Estimates for ideal, clean interfaces

| crystal | method | remark | result |
|---|---|---|---|
| Cc Cu2SnS3(010) on Cmm2 V2MoO8(010) | ML-estimated r2SCAN+rVV10 | - | ideal work of separation (W$_{sep}$) 0.7 J m⁻² |
| hexagonal NbB$_{2}$ (0001)/monoclinic Y$_{2}$MoO$_{6}$ (110) | ML-estimated r2SCAN+rVV10 | this method failed a lab check: work of separation | ideal work of separation (W$_{sep}$) 2.1 J m⁻² |
| tetragonal Zr$_{2}$Si (101)/orthorhombic RbO (013) | ML-estimated r2SCAN+rVV10 | this method failed a lab check: work of separation | ideal work of separation (W$_{sep}$) 0.7 J m⁻² |
| tetragonal TiAl$_{3}$ (001)/chalcopyrite CaGeN$_{2}$ (001) | ML-estimated r2SCAN+rVV10 | this method failed a lab check: work of separation | ideal work of separation (W$_{sep}$) 2.7 J m⁻² |
| tetragonal LaCuOS (001)/cubic GaSb (100) | ML-estimated r2SCAN+rVV10 | - | ideal work of separation (W$_{sep}$) 1.3 J m⁻² |
| δ-TaNi$_{3}$ (010)/body-centered cubic Na (110) | ML-estimated r2SCAN+rVV10 | - | ideal work of separation (W$_{sep}$) 1.7 J m⁻² |
| P-3m1 Nd2O3(0001) on I-42d MgGeAs2(110) | ML-estimated r2SCAN+rVV10 | - | ideal work of separation (W$_{sep}$) 1 J m⁻² |
| cubic Ir (110)/cubic CuBr (100) | ML-estimated r2SCAN+rVV10 | this method failed a lab check: work of separation | ideal work of separation (W$_{sep}$) 1.9 J m⁻² |
| Ce (001)/N-terminated tungsten carbide-structured TaN (0001) interface | ML-estimated r2SCAN+rVV10 | this method has passed no lab check, and failed one on pairs that react | separation work 5.7 J m⁻² |
| Pm-3m SrHg(110) on P-6m2 LiPd(0001) | ML-estimated r2SCAN+rVV10 | - | ideal work of separation (W$_{sep}$) 2.4 J m⁻² |
| face-centered cubic Al (110)/monoclinic Pt$_{3}$Si (10-1) | ML-estimated r2SCAN+rVV10 | - | ideal work of separation (W$_{sep}$) 3.6 J m⁻² |
| P-62m Pd2Si(0001) on Fm-3m ZrC(100) | ML-estimated r2SCAN+rVV10 | - | ideal work of separation (W$_{sep}$) 2.6 J m⁻² |
| P21/c SrNb2O6(010) on P4/nmm CaHBr(001) | ML-estimated r2SCAN+rVV10 | - | ideal work of separation (W$_{sep}$) 0.4 J m⁻² |
| monoclinic Pt$_{3}$Si (11-1)/orthorhombic InGaN$_{2}$ (010) [wurtzite (10-10)] | ML-estimated r2SCAN+rVV10 | this method failed a lab check: work of separation | ideal work of separation (W$_{sep}$) 2.8 J m⁻² |
| hexagonal Nb$_{5}$N$_{6}$ (0001)/B2 NdZn (100) | ML-estimated r2SCAN+rVV10 | - | ideal work of separation (W$_{sep}$) 3.1 J m⁻² |
| hexagonal YCu$_{5}$ (10-10)/orthorhombic TiSi (210) | ML-estimated r2SCAN+rVV10 | - | ideal work of separation (W$_{sep}$) 2.6 J m⁻² |
| C49 ZrSi$_{2}$ (001)/tetragonal Hf$_{2}$Ge (211) | ML-estimated r2SCAN+rVV10 | - | ideal work of separation (W$_{sep}$) 3 J m⁻² |
| rhombohedral Y$_{2}$C (0001)/rhombohedral MoB$_{2}$ (10-11) | ML-estimated r2SCAN+rVV10 | - | ideal work of separation (W$_{sep}$) 3.4 J m⁻² |
| D0a Cu$_{3}$Al (100)/cubic ScB$_{12}$ (111) | ML-estimated r2SCAN+rVV10 | - | ideal work of separation (W$_{sep}$) 4.2 J m⁻² |
| B1 NaH (100)/hexagonal AlN (10-10) | ML-estimated r2SCAN+rVV10 | - | ideal work of separation (W$_{sep}$) 1 J m⁻² |
| orthorhombic RuB$_{2}$ (001)/rutile-type RuO$_{2}$ (101) | ML-estimated r2SCAN+rVV10 | - | ideal work of separation (W$_{sep}$) 3.1 J m⁻² |
| Fd-3m ZrMo2(110) on R-3m Bi(01-12) | ML-estimated r2SCAN+rVV10 | - | ideal work of separation (W$_{sep}$) 3 J m⁻² |
| P63/mmc MgMoN2(0001) on R-3 MnTiO3(01-12) | ML-estimated r2SCAN+rVV10 | - | ideal work of separation (W$_{sep}$) 2.3 J m⁻² |
| B2 NdZn (110)/hexagonal V$_{2}$AlC (0001) | ML-estimated r2SCAN+rVV10 | - | ideal work of separation (W$_{sep}$) 3.3 J m⁻² |